Estimates for ideal, clean interfaces

- Pt (111)/KDyS2 (10-14) stack: estimated r2SCAN+rVV10 (remark: this method failed a lab check: work of separation) W_sep 1.5 J m-2